Formula & Method & Result \\
\hline
Ni2B on c-BN(110) & ML-r2SCAN & interfacial energy 4.1 J m-2 \\
amorphous Ge-Se-Te (34 at.% Se and 28 at.% Te, balance Ge) & an ML model of a learned potential & density (d) 4.8 g cm⁻³ \\